Read every value below as a machine-learned estimate of what the stated method would give, not as a calculation or measurement. Some random noise has been added.

Entry for the Bi–Al complex (Bi_Si–Al_i) in diamond cubic Si: ML-estimated HSE06 E_bind for neutral pair from neutral constituents (positive if bound) = 0.15 eV.
For reference, the ML-estimated HSE06 binding energy of the complex (neutral pair from neutral constituents, energy released on pairing) for a complex of the boron interstitial and the iron interstitial in Ge (germanium) is about 2.12 eV.
At the ML-estimated r2SCAN level, the separation energy per unit area (after relaxation, impurity kept on the side that minimizes the energy) for the interface between CoAl(110) and WSi-terminated W5Si3(110) (W5Si3 structure) containing 13.4 atoms of fluorine per square nanometre (remark: not checked against measurements) is 0.9 J m⁻².
In this work, the neutral-interstitial binding energy for one sulfur atom in an interstitial position attached to a vacancy decorated with two In on adjacent substitutional sites in diamond cubic Si (Fd-3m) at the ML-estimated HSE06 level is 5.1 eV.
The entry for the interface between Ru(0001) and MgO(001) (rock salt structure) containing nitrogen at a dose of 2.3e14 cm^-2 (remark: not checked against measurements) records the ML-estimated r2SCAN relaxed work of adhesion as 0.6 J m⁻².
We report the ML-estimated HSE06 Eb for neutral pair from neutral constituents (positive = bound) for F on O's site next to Sr on Ge's site in rutile GeO2 (P42/mnm) as 4.28 eV.
For a system consisting of Li on In's site next to interstitial Ta in zinc-blende InP (F-43m), the ML-estimated HSE06 binding energy (positive if they attract) (between neutral defects) is about 2.0 eV.
With the ML-estimated r2SCAN functional, the interfacial dopant segregation energy for interstitial nitrogen placed at the Zr2Si-on-Ge(111) interface (remark: an idealized interface) works out to -3.7 eV.
The minimum segregation energy (interface minus semiconductor interior, at the most favourable site) obtained with ML-estimated r2SCAN for a single hafnium interstitial at the interface of a-Nb2O5 on Si(001) (remark: an idealized interface; a learned potential made the glass) is about -3.84 eV.
